These calculated values have been blurred a little, so none is exact

[approximate DFT (r2SCAN)] iridium in Fm3̄m, diffusion of iridium-site magnesium via iridium vacancies, fcc: 3D migration energy barrier E_m = 2.52 eV
[approximate DFT (r2SCAN)] yttrium trifluoride in Pnma, Auᵢ migration, orthorhombic, +3 charge state: 3D migration energy barrier E_m = 1.42 eV